Estimates for ideal, clean interfaces

Im-3m Mo(100) on Fm-3m PbSe(100) | ML-r2SCAN+rVV10 (remark: this method failed a lab check: work of separation) | work of separation: 2.62 J/m^2
Fe3Al(100)/V3Si(100) | ML-r2SCAN+rVV10 | work of separation: 4.49 J/m^2
P63/mmc Tl(10-10) on P63mc MgTe(10-10) | ML-r2SCAN+rVV10 (remark: this method failed a lab check: work of separation) | work of separation: 0.44 J/m^2
Al(111)/Li2CN2(101) | ML-r2SCAN+rVV10 (remark: this method failed a lab check: work of separation) | work of separation: 0.42 J/m^2